Estimates, from a fitted model

ML-estimated fundamental band gap [eV]:
Na1.3YAg1.7Cl6 (No. 148) | 4.34
Rb2CuBr4 | 1.68
CsSb2IrSe2S4 | 1.44
Na2SnSe3 | 2.27
Ba3Ge(AsSe4)2 | 1.40
Cs2PrBi3S7 | 1.26
Ga2Co0.04Hg0.96S4 | 2.75
CsTa2BiSe6 | 0.56
Rb2Be2Si6O15 (Cmc21) | 7.70
Al0.85Ga0.15Sb0.26As0.74 | 1.72
Ba3C5Se2N8 | 3.88
CeGe0.95Si0.05O4 | 2.93
CuGa0.88In0.12Se2 | 1.58
Na0.05K0.95AuI4O12 | 2.64
Tm2Ru2O7 | 0.70
YP0.8V0.2O4 (No. 141) | 4.21
V2PdCl2O11 | 1.90
RbCaH2Se2ClO6 | 4.91
BaPtS3 | 1.39
Rb2NbNaSe4 | 2.42
Zr0.8Ti0.2Se3 | 0.92
PdCl1.6F0.4 | 1.96
Cu1.824Ba0.096O0.78N0.3 | 1.51
Mg3Bi0.36Sb1.64 | 0.44
GaP0.6Sb0.4 | 1.51
KGa(SO3)2 (Pnma) | 5.72
Ni0.02Sr0.98SiO3 | 5.77
Cs2Co0.75Be0.25Cl4 | 3.86
Fe1.68Ga0.32O3 | 2.22
Fe2CoTeO6 | 2.23
Se0.8Te0.2 | 1.44
Rb2LaYbLu2S7 | 2.51